Estimates, from a fitted model

Table. ML-estimated thermal conductivity [W/(m K)].
NiO2 (nickel dioxide), 61
Na2CsI3, 0.67
NaRbF2, 2.3
ZnSb2WO7, 1.4
Ni10ZnP6, 10
Tm0.96S0.25Te0.75, 9
Sc0.89V0.11N0.86O0.13, 6.5
tetragonal ZnSnP1.19As0.81 (I-42d), 3.6